Compound  Symmetry  System  Functional  Remark  Result
Ni$_{2}$RhTa$_{3}$  P4/mmm, tetragonal  -  ML-r²SCAN  -  modulus of rigidity (G) 69 GPa
Cd$_{11}$Ag$_{3}$  Immm, orthorhombic  -  ML-r²SCAN  -  modulus of rigidity (G) 19.2 GPa
VTiTbN$_{4}$  P4/nmm, tetragonal  -  ML-r²SCAN  -  ρ(300 K) 52 uOhm cm
ordered V$_{2}$CrSi$_{0.5}$Ge$_{0.5}$S$_{6}$  R3, rhombohedral  at 300 K  ML-r²SCAN  -  lattice thermal conductivity without isotope scattering 4.5 W m-1 K-1
BaPaSbO6  P-31c  -  ML-r²SCAN  -  static relative permittivity 12.8
Ta$_{2}$CrSeTe$_{5}$  Cm, monoclinic  -  ML-r²SCAN+rVV10  -  modulus of rigidity (G) 21.1 GPa
Ti$_{12}$Ge$_{3}$O$_{32}$C (1 1 $\bar{1}$)  C2, monoclinic  -  ML-r²SCAN  -  specific surface energy 0.95 J/m^2
BiSnO3  P-1  (-112) surface  ML-r²SCAN+U+rVV10  -  specific surface energy 0.59 J/m^2
Ti2PoO6  P-1  -  ML-r²SCAN  -  static relative permittivity 54.1
HfPd5Pt2  Pbam  -  ML-r²SCAN  -  ω$_{p}$ 4.01 eV
interface of In$_{0.9375}$Al$_{0.0625}$As$_{0.5625}$P$_{0.4375}$ with Zn$_{0.625}$Cd$_{0.3125}$Mg$_{0.0625}$Se (substrate: GaSb(001))  -  -  ML-HSE06 + spin-orbit coupling  this method failed a lab check  ΔE$_{v}$ (In$_{0.9375}$Al$_{0.0625}$As$_{0.5625}$P$_{0.4375}$ relative to Zn$_{0.625}$Cd$_{0.3125}$Mg$_{0.0625}$Se) 0.54 eV
Sn$_{3}$In$_{4}$O$_{12}$  P$\bar{1}$, triclinic  B$_\text{i}$  an ML model of the study of a defect (r²SCAN, against HSE06's band edges)  further charges may be stable  energy of formation of the defect with the Fermi energy at the gap centre, in the growth limit that favours it -2.23 eV
melt-quenched amorphous Nb$_{2}$O$_{5}$–GeO$_{2}$ (33.3 mol% Nb$_{2}$O$_{5}$, 66.7 mol% GeO$_{2}$)  -  -  ML-r²SCAN+rVV10  a learned potential made the glass  mass density (ρ) 3.89 g/cm^3
InSbSe (0 0 1)  C2/m, monoclinic  -  ML-r²SCAN+rVV10  -  specific surface energy 0.15 J/m^2
Sn$_{4}$As$_{2}$Se  R$\bar{3}$m, rhombohedral  -  ML-r²SCAN+rVV10  -  formation energy per atom -0.17 eV per atom
MgBiLiF$_{6}$  P$\bar{3}$1c, trigonal  Li/Bi site exchange, charge: 0  ML-r²SCAN  -  defect formation energy E$_{form}$ of a closely spaced antisite pair 1.55 eV